Values estimated by a neural network for possibly hypothetical materials (not calculations).

| formula | symmetry | theory | remark | estimated band gap E$_g$ [eV] |
|---|---|---|---|---|
| triclinic Si$_5$As$_6$O$_{25}$ | P1, triclinic | ML-r²SCAN+rVV10 | - | 4.2 |
| monoclinic La$_7$PmBi$_7$IO$_{32}$ | C2/m, monoclinic | ML-r2SCAN | 4f levels left out | 0.7 |